## Ca2VOsO6 (C2/m)
ML-r²SCAN+U results
separation between the lowest conduction band and the next one of the same spin: 0.16 eV

## C16H20F2CuN4O10 (P-1)
ML-r²SCAN+rVV10 results
separation between the lowest conduction band and the next one of the same spin: 0.81 eV

## Nb2CeBr4F2 (C2/m)
ML-r²SCAN+rVV10 results
separation between the lowest conduction band and the next one of the same spin: 0.10 eV

## RbKV2O6 (C2/c)
ML-r²SCAN results
separation between the lowest conduction band and the next one of the same spin: 0.02 eV

## Tl3La2CeSe6 (C2/m)
ML-r²SCAN+rVV10 results
separation between the lowest conduction band and the next one of the same spin: 0.00 eV

## Ce3NpTl4Si2S13 (P-1)
ML-r²SCAN+rVV10 results
separation between the lowest conduction band and the next one of the same spin: 0.01 eV

## MnAl2Sb2(AsO4)6 (R-3)
ML-r²SCAN+U results
separation between the lowest conduction band and the next one of the same spin: 0.87 eV

## Y2VO4(PO4) (I-4m2)
ML-r²SCAN results
separation between the lowest conduction band and the next one of the same spin: 0.21 eV